These calculated values have been blurred a little, so none is exact.

Modelling the ruthenium–vacancy pair moving on the silver sublattice in Ag (Fm-3m, fcc) with approximate DFT (r2SCAN), one finds that the energy required to form a vacancy is 0.9 eV.
Approximate HSE06 + spin-orbit coupling puts the conduction-band edge of GaAs0.5Sb0.5 above that of AlAs0.5Sb0.5 for the AlSb0.5As0.5/GaSb0.5As0.5 heterojunction, strained to InP (001) at about -0.28 eV.
What does approximate hybrid DFT (HSE06) give for the binding energy (Fermi level in the middle of the gap, positive means attraction) of the (Va_N–Li_Ga) defect complex in wurtzite GaN? about 1.8 eV.
Note on an interfacial Fe impurity occupying the Al, Ga or In site in the In0.5Al0.5As-on-In0.5Ga0.5As(001) heterostructure (1.44 × 10¹⁴ atoms per square centimeter): impurity transfer energy from bulk In0.5Ga0.5As to bulk In0.5Al0.5As with approximate DFT (r2SCAN) is about 0.1 eV.
Question: For O on N's site next to O on N's site in h-BN (P63/mmc), what is the binding energy (O_N′ + O_N× -> (O_N–O_N)′, positive means attraction) in approximate DFT (r2SCAN)? Answer: 2.5 eV.
For the (Ti_Zr–C_O) defect complex in monoclinic ZrO2 (P21/c), the approximate hybrid DFT (HSE06) metastable (0/1+) charge transition level above the VBM is about 2.64 eV.
Note on the antimony impurity in a cavity of the amorphous Ti0.50Si0.50 overlayer at its contact with the silicon substrate (site 1, neighbouring 4 Ti and 5 Si, sample 23): segregation energy with respect to a bulk site with approximate r²SCAN (Ansatz, unrelaxed, k points: 2, spin orbit: False) is about 0.20 eV.
The separation work for tetragonal TiAl3(001) on a face-centered cubic Ag(100) substrate, according to approximate r²SCAN+rVV10, is 2.9 J/m2.
For reference, the approximate hybrid DFT (HSE06) binding energy (Va_O× + Va_O•• -> (Va_O–Va_O)••, positive means attraction) for a vacancy of O next to a vacancy of O in rutile GeO2 (P42/mnm) is 1.38 eV.
For the conduction-band edge of WS2 above that of PtTe2 of a WS2/PtTe2 heterobilayer, approximate r²SCAN+rVV10 with HSE06 band edges yields about 0.51 eV.
Result for the NiSi–4H-SiC(000-1) interface (remark: this method failed its lab check), approximate r²SCAN with HSE06 band edges level, n-type SBH: 2.24 eV.
